monolayer BiOCl on RhTe2 by ML-r2SCAN+rVV10 -> energy per unit area to separate the interface into unrelaxed slabs 0.23 J m⁻²
BaNb2O6 (space group P21/c, No. 14) by ML-r2SCAN -> r2SCAN electronic dielectric constant 4.79
InAsP (93.75% P)–InGaSb (12.5% In) heterointerface on InAs(001) by ML-HSE06 + spin-orbit coupling (remark: this method failed a lab check) -> conduction band step from the first layer to the second layer 0.41 eV
CuIn2S3Cl (space group R-3m), (0001) surface by ML-r2SCAN -> ionization potential (IP) 5.99 eV
tetragonal AlInP2(112) [zincblende (110)] covered by orthorhombic P2O5(100), fit 2 by ML-r2SCAN+rVV10 (remark: this method failed a lab check) -> work of separation W_sep 0.23 J m⁻²
Hf2Nb3Co7Sn7Ru3W2 (space group F-43m, No. 216) by ML-r2SCAN -> electron effective mass 1.16 m_e
Be3Al2SrSe4 (space group C2, No. 5), (2 0 -1) face by ML-r2SCAN+rVV10 -> ionization potential (IP) 4.35 eV
cubic NaBr(100)/cubic KMgH3(110) interface by ML-r2SCAN+rVV10 with HSE06 band edges -> valence band step from the substrate to the film -1.27 eV
Sr2Y2Se5 (space group P21/m, No. 11) by ML-r2SCAN -> shear modulus 27.2 GPa
Lu2CuGe2SbO10 (space group P21/c, No. 14), Sb vacancy, in the growth that favours it most by ML-r2SCAN with HSE06 band edges (remark: further charges may be stable) -> defect formation energy with EF halfway between the VBM and CBM 2.32 eV
SnAu2N4O13 (space group I-42m) by ML-r2SCAN+rVV10 (remark: without LO-TO splitting) -> top zone-centre optical mode 1582 cm^-1
amorphous Ga6As7Se74S13 by ML-r2SCAN+D3 (remark: a learned potential made the glass) -> estimated electronic band gap ignoring tail states 1.51 eV